Compound; Method; Remark; Ideal work of separation [J/m2]
film of Ba(110) on TeO2(100) (paratellurite type); ML-r2SCAN+rVV10; this method failed a lab check; 3.58